Surrogate-model predictions

| compound | theory | remark | work of separation [J/m²] |
|---|---|---|---|
| orthorhombic Ru₂Si(001)/hexagonal Hf(0001) interface | surrogate r²SCAN+rVV10 | - | 5.1 |
| P4/mmm CoPt(001) on P63/mmc Pt2Si3(10-10) | surrogate r²SCAN+rVV10 | - | 4.01 |
| C2/m NbSb2(10-1) on P-6m2 ZrTe(10-10) | surrogate r²SCAN+rVV10 | - | 0.67 |
| hexagonal Ti(0001)/orthorhombic Pd₇Se₄(010) interface | surrogate r²SCAN+rVV10 | - | 4.17 |
| P4/mmm FePt(001) on Pm-3n W(100) | surrogate r²SCAN+rVV10 | - | 5.36 |
| tetragonal Nb₄O₅(100)/hexagonal Hf₅Ge₃(10-10) interface | surrogate r²SCAN+rVV10 | - | 3.63 |
| hexagonal TaS₂(0001)/c-BN(110) interface | surrogate r²SCAN+rVV10 | this method failed a lab check: work of separation | 0.34 |
| cubic FeCo(110)/antiperovskite Ti₃AlN(100) interface | surrogate r²SCAN+rVV10 | - | 3.99 |
| Im-3m Mo(111) on Fm-3m Co2MnSi(110) | surrogate r²SCAN+rVV10 | - | 4.07 |
| Pm-3n Nb3Pt(110) on Ama2 Sr2GeSe4(010) | surrogate r²SCAN+rVV10 | this method failed a lab check: work of separation | 2.14 |
| P63/mmc Mg(10-10) on Fm-3m HfN(100) | surrogate r²SCAN+rVV10 | - | 1.52 |
| cubic NiAl(110)/tetragonal Nb₅Se₄(110) interface | surrogate r²SCAN+rVV10 | - | 1.52 |
| cubic NiMnSb(100)/TaN(10-10) (P-62m) interface | surrogate r²SCAN+rVV10 | - | 3.4 |
| bcc Mo(110)/hexagonal YGa₂(10-11) interface | surrogate r²SCAN+rVV10 | - | 3.31 |
| cubic GaP(100)/rhombohedral LiCoO₂(10-14) interface | surrogate r²SCAN+rVV10 | - | 1.16 |
| Pm-3m NbRh3(100) on I4/mmm PbF4(001) | surrogate r²SCAN+rVV10 | this method failed a lab check: work of separation | 3.61 |
| P63/mmc Ti2GaC(0001) on Pnma Pt2Ge3(100) | surrogate r²SCAN+rVV10 | - | 4.38 |
| fcc Cu(110)/rhombohedral Fe₂O₃(01-12) interface | surrogate r²SCAN+rVV10 | this method failed a lab check: work of separation | 1.55 |
| TaN(10-10) (P-62m)/SnSe(111) (Cmcm) interface | surrogate r²SCAN+rVV10 | this method failed a lab check: work of separation | 2.26 |
| rhombohedral NiS(11-20)/fluorite CaF₂(110) interface | surrogate r²SCAN+rVV10 | this method failed a lab check: work of separation | 0.36 |
| hexagonal Ta₅N₆(0001)/rhombohedral CdCN₂(01-12) interface | surrogate r²SCAN+rVV10 | this method failed a lab check: work of separation | 2.11 |
| CsCl-type HoHg(110)/fcc Al(111) interface | surrogate r²SCAN+rVV10 | - | 1.98 |
| orthorhombic Nb₂B₃(010)/fcc Ag(100) interface | surrogate r²SCAN+rVV10 | - | 2.66 |
| orthorhombic BaAg₂(011)/hexagonal WC(10-11) interface | surrogate r²SCAN+rVV10 | - | 1.79 |